formula & space group & system & method & remark & result \\
\hline
amorphous SiO2/HfO2 with an oxide layer of 50% Po and 50% Y & - & - & ML-r2SCAN & a learned potential made the glass; this method failed a lab check; the HfO2 is largely crystalline & threshold voltage shift ΔV$_{th}$ -0.736 V \\
AlIn$_2$AsP$_2$ & Cc, #9 & P vacancy (VP) & ML-DD-RSH-CAM & further charges may be stable & charge-state transition level (1+/0) referenced to the VBM 1.10 eV \\
Al$_5$La$_4$Ca & P4/mmm, #123 & - & ML-r2SCAN & - & B$_0$ 48.7 GPa \\
Si$_2$CN$_4$(100) covered by Y$_2$C(0001) & - & - & ML-r2SCAN+rVV10 with HSE06 band edges & this method failed a lab check & electron Schottky barrier 2.32 eV \\
AlSb/Al$_{0.5}$Ga$_{0.5}$P$_{0.25}$Sb$_{0.75}$, pseudomorphic on InP(001) & - & - & ML-HSE06 + spin-orbit coupling & this method failed a lab check & electron barrier from AlSb into Al$_{0.5}$Ga$_{0.5}$P$_{0.25}$Sb$_{0.75}$ 0.11 eV \\
MnCa$_5$Br$_{12}$ & C2/m, #12 & - & ML-HSE06 & - & estimated electronic band gap 5.01 eV \\
Al$_{0.6875}$In$_{0.3125}$As/Al$_{0.5}$Ga$_{0.5}$As$_{0.25}$Sb$_{0.75}$, pseudomorphic on AlAs$_{0.875}$Sb$_{0.125}$(110) & - & - & ML-HSE06 + spin-orbit coupling & this method failed a lab check & electron barrier from In$_{0.3125}$Al$_{0.6875}$As into Al$_{0.5}$Ga$_{0.5}$As$_{0.25}$Sb$_{0.75}$ -0.09 eV \\
YHfMgLi$_3$N$_4$ & Cm, #8 & neutral N vacancy (VN), nitrogen chemical potential at its upper limit & ML-r2SCAN & - & formation enthalpy 4.48 eV \\
InP$_{0.375}$As$_{0.625}$/In$_{0.625}$Al$_{0.375}$As$_{0.8125}$P$_{0.1875}$, pseudomorphic on InP(001) & - & - & ML-HSE06 + spin-orbit coupling & this method failed a lab check & electron barrier from InAs$_{0.625}$P$_{0.375}$ into In$_{0.625}$Al$_{0.375}$As$_{0.8125}$P$_{0.1875}$ 0.43 eV \\
RuW & Pmma, #51 & (001) surface & ML-r2SCAN & - & E$_{surf}$ 2.50 J m-2 \\
RuCo on amorphous HfO2 & - & - & ML-r2SCAN & a learned potential made the glass & unrelaxed W$_{sep}$ 2.09 J m-2 \\
Cr$_2$MoCu$_8$ & C2/m, #12 & (40$\bar{3}$) surface & ML-r2SCAN & - & E$_{surf}$ 1.81 J m-2 \\